Calculated results with some random noise added

{"compound": "monoclinic HfO2", "space_group": "P21/c", "system": "Sc substituting for Hf paired with interstitial Li", "method": "approximate HSE06", "remark": "some electrons of Sc_Hf–Li_i(-1) may be the host's own; at or just beyond a band edge in HSE06", "-1/-2 level relative to the VBM [eV]": 5.88}
{"compound": "alpha-quartz SiO2", "space_group": "P3221", "system": "Zr_Si-F_i complex", "method": "approximate HSE06", "remark": "Zr_Si–F_i(+1) can rearrange into a lower defect; Zr_Si–F_i can rearrange into a lower defect; the host may rearrange around Zr_Si–F_i(+1); F_i(+1) can rearrange into a lower defect; F_i can rearrange into a lower defect", "binding energy for Zr_Si(0) + F_i(+1) → Zr_Si–F_i(+1) [eV]": 0.55}
{"compound": "wurtzite GaN", "system": "substitutional Be on the Ga site in the first coordination shell of the Ca_Ga substitutional defect", "method": "approximate HSE06", "binding energy (attraction positive) for Be_Ga(-1) + Ca_Ga(0) → Be_Ga–Ca_Ga(-1) [eV]": 0.34}
{"compound": "SiC", "system": "mobile interstitial H [+1], 3C", "method": "approximate HSE06", "energy barrier for diffusion (excluding formation) (in all three dimensions) [eV]": 0.48}